The following values are all machine-learning estimates of the named functional's results, rather than calculations or measurements. Some random noise has been added.

We consider N_O–Au_i in ceria (CeO2) (Fm-3m, no. 225), for which the surrogate HSE06 hybrid DFT association energy for neutral pair from neutral constituents (> 0 is attractive) is about 0.9 eV.
The value we adopt for the surrogate HSE06 hybrid DFT binding energy Eb for neutral pair from neutral constituents (positive means attraction) of a defect pair of an As-for-W substitution and a Te-for-S substitution in 2H-WS2 is 0.64 eV.
According to surrogate r2SCAN meta-GGA, the relaxed interfacial work of separation for the Be(0001)/Mo-terminated MoB2(0001) (rhombohedral MoB2 type) boundary decorated with hydrogen at 0.50 monolayer coverage (remark: not checked against measurements) equals about 1.92 J m-2.
The value we adopt for the surrogate HSE06 hybrid DFT association energy (neutral pair from neutral constituents, positive if bound) of Cr in an interstitial position paired with O in an interstitial position in zinc-blende Si0.5Ge0.5 (compositionally ordered alloy) is 0.9 eV.
The pairing energy for neutral pair from neutral constituents (isolated defects minus complex) obtained with surrogate HSE06 hybrid DFT for the Te–vacancy complex (TeS–VS) in 2H-molybdenum disulfide is 0.55 eV.
Method: surrogate HSE06 hybrid DFT; property: pairing energy (neutral defects, positive = bound); structure: a complex of a substitutional Co atom and a substitutional Mg atom in silicon-I; value: about 0.95 eV.
In the case of N at a substitutional site neighboring O at a substitutional site in cubic carbon (Fd-3m), the binding energy (positive if they attract) (between neutral defects) from surrogate HSE06 hybrid DFT is 5.0 eV.
Estimated incremental interstitial binding energy for one gold atom in an interstitial position attached to the In4V complex in Ge (remark: all defects neutral) (surrogate HSE06 hybrid DFT): 3.0 eV.
In the surrogate HSE06 hybrid DFT description of a vanadium interstitial neighboring a sulfur interstitial in hexagonal lanthanum sesquioxide, the complex binding energy for neutral pair from neutral constituents (positive means attraction) is 4.7 eV.
Estimated relaxed work of adhesion for Ir(111)/GeO2(0001) (quartz structure) with 2.4 nitrogen atoms per square nanometre between film and substrate (remark: this method failed a lab check: a work of adhesion's change between two substrates) (surrogate r²SCAN+rVV10): about 0.5 J m-2.
This section concerns the dopant-decorated vacancy Mg2V in diamond cubic elemental silicon with platinum at an interstitial site attached, whose interstitial detachment energy (cost of moving the added interstitial far from the cluster, all species neutral) in surrogate HSE06 hybrid DFT is about 2.75 eV.
Question: For Zr-terminated ZrB2(0001) (aluminium diboride type) coated with Sr(001), with a sheet density of 4.8e14 boron atoms per cm² at the boundary (remark: not checked against measurements), what is the work of separation (relaxed separated slabs minus the joined interface, per unit area, with the impurity on its preferred side) in surrogate r2SCAN meta-GGA? Answer: 2.1 J m-2.
The surrogate HSE06 hybrid DFT result for the binding energy of the complex (neutral defects, > 0 is attractive) of the complex formed by a Sb substitutional on Ge and an Ag substitutional on Si in zinc-blende Si<sub>0.5</sub>Ge<sub>0.5</sub> (ordered alloy phase) is 1.7 eV.
Entry for the magnesium-on-Si substitution where Cr3Si meets Si(001) (remark: an idealized interface): surrogate r2SCAN meta-GGA segregation energy (negative when the best interface site is more stable than a site inside the semiconductor) = about -4.0 eV.
